A fitted model's guesses for materials that may not exist (not calculations)

We ran ML-r2SCAN+rVV10 on amorphous Ta<sub>57</sub>O<sub>43</sub> (1.779 g/cm3) (remark: a learned potential made the glass; the potential biases the coordination) and found that its average CN is 5.8. We ran ML-r2SCAN+rVV10 on amorphous Ge<sub>69</sub>As<sub>26</sub>Se<sub>5</sub> (remark: a learned potential made the glass) and found that its average CN is 3.7. We ran ML-r2SCAN+rVV10 on amorphous B<sub>83</sub>H<sub>17</sub> (at.%, 2.281 g/cm3) (remark: a learned potential made the glass; the potential biases the coordination) and found that its average CN is 6.2. We ran ML-r2SCAN meta-GGA on amorphous Ni50P21Co19Al10 (remark: a learned potential made the glass) and found that its average CN is 11.7. When amorphous W<sub>18</sub>Si<sub>18</sub>C<sub>7</sub>N<sub>57</sub> (2.201 g/cm3) is calculated with ML-r2SCAN+rVV10 (remark: a learned potential made the glass; the potential biases the coordination), the average CN is 3.5. We ran ML-r2SCAN meta-GGA on amorphous Fe<sub>73</sub>Co<sub>22</sub>Y<sub>5</sub> (remark: a learned potential made the glass) and found that its average CN is 12.6. We ran ML-r2SCAN+rVV10 on amorphous Sb<sub>66</sub>P<sub>9</sub>Te<sub>8</sub>S<sub>17</sub> (remark: a learned potential made the glass) and found that its average CN is 2.9. When amorphous Hf<sub>78</sub>Co<sub>13</sub>N<sub>9</sub> (2.346 g/cm3) is calculated with ML-r2SCAN+rVV10 (remark: a learned potential made the glass; the potential biases the coordination), the average CN is 8.7. When amorphous Ge<sub>5</sub>Si<sub>31</sub>Se<sub>64</sub> is calculated with ML-r2SCAN+rVV10 (remark: a learned potential made the glass), the average CN is 2.7. When amorphous Si<sub>12</sub>Sb<sub>19</sub>Te<sub>55</sub>Se<sub>14</sub> is calculated with ML-r2SCAN+rVV10 (remark: a learned potential made the glass), the average CN is 2.5. When amorphous Zr<sub>66</sub>Si<sub>20</sub>B<sub>14</sub> is calculated with ML-r2SCAN meta-GGA (remark: a learned potential made the glass), the average CN is 11.6. We ran ML-r2SCAN meta-GGA on amorphous Ti<sub>51</sub>Ni<sub>23</sub>W<sub>9</sub>Si<sub>17</sub> (remark: a learned potential made the glass) and found that its average CN is 12.3. We ran ML-r2SCAN meta-GGA on amorphous Zr<sub>36</sub>Ti<sub>30</sub>Ta<sub>25</sub>Si<sub>9</sub> (remark: a learned potential made the glass) and found that its average CN is 12.2. We ran ML-r2SCAN+rVV10 on amorphous Mg<sub>23</sub>Sb<sub>22</sub>Te<sub>55</sub> (remark: a learned potential made the glass) and found that its average CN is 3.4. We ran ML-r2SCAN+rVV10 on amorphous Te37Ge23Se40 (remark: a learned potential made the glass) and found that its average CN is 2.5. When amorphous Fe<sub>81</sub>Ca<sub>7</sub>B<sub>12</sub> is calculated with ML-r2SCAN meta-GGA (remark: a learned potential made the glass), the average CN is 12.0.